Approximate values: calculated results with some random noise added.

This section concerns the SiGe (Ge content 37.5%)/SiSn (Sn content 3.125%) heterojunction, coherently strained to (001)-oriented Ge, whose hole barrier from Si0.625Ge0.375 into Si0.96875Sn0.03125 in approximate HSE06+SOC is 0.1 eV.
For a substitutional Mg impurity (Ga or In site) at the In0.25Ga0.75As/GaAs(001) interface (1.56×10¹⁴ atoms/cm²), we find the approximate HSE06 energy for Ga-site substitution in the GaAs interior with respect to the main interfacial site to be 0.2 eV.
Result for the 2D heterostructure Sb2Te3/PtO2, approximate r2SCAN+rVV10 with HSE06 band edges level, electron barrier from PtO2 into Sb2Te3: about -0.4 eV.
Applied to the AlAsSb (Sb content 31.25%)/AlAs heterojunction, coherently strained to (001)-oriented AlAs0.6875Sb0.3125, approximate HSE06+SOC gives the hole barrier from AlAs0.6875Sb0.3125 into AlAs as about 0.24 eV.
For reference, the approximate r2SCAN+rVV10 work of separation for hexagonal Hf2S (0001)/α-Cr2O3 (0001) (remark: this method failed a lab check: work of separation) is 2.82 J m-2.
